Estimates, from a fitted model

# ML-estimated band-gap energy [eV]; ML-estimated thermal conductivity [W m⁻¹ K⁻¹]
TiZnGaIr: 0.60, 6.0
KSiSb2S6: 2.35, 0.84
ordered InS3Si0.5Sn0.5: 2.07, 0.80
AgCu2VSe4 (P-42m): 1.07, 2.03
Mo0.995Ga0.005Se2: 1.42, 28.9
BSbYO4Cl: 3.68, 2.23
VIn2CoO6: 1.51, 3.36
Fe2Co3Si6O18: 2.74, 3.93